Estimates for ideal, clean interfaces

Within ML-r2SCAN+rVV10, Pnma NiSi(001) on Ibam Ba2ZnAs2(110) (remark: this method failed a lab check: work of separation) is found to have a work of separation W_sep of 1.29 J/m^2. Within ML-r2SCAN+rVV10, Mo3B2(100)/NiSb(10-11) is found to have a work of separation W_sep of 3.66 J/m^2. Within ML-r2SCAN+rVV10, PdCoO2(01-12)/Ta2C(01-11) is found to have a work of separation W_sep of 3.17 J/m^2. Nb(110)/PdHg(110) was studied in ML-r2SCAN+rVV10, where its work of separation W_sep equals 3.18 J/m^2. RhTe(10-11)/Si(111) was studied in ML-r2SCAN+rVV10 (remark: this method failed a lab check: work of separation), where its work of separation W_sep equals 2.98 J/m^2. Pd(111)/ScSe(100) was studied in ML-r2SCAN+rVV10, where its work of separation W_sep equals 3 J/m^2. Pm-3m TiIr3(110) on I41/amd HfSiO4(101) was studied in ML-r2SCAN+rVV10 (remark: this method failed a lab check: work of separation), where its work of separation W_sep equals 1.62 J/m^2. Within ML-r2SCAN+rVV10, Hf5Al3N(0001)/Ta2C(0001) is found to have a work of separation W_sep of 4.74 J/m^2.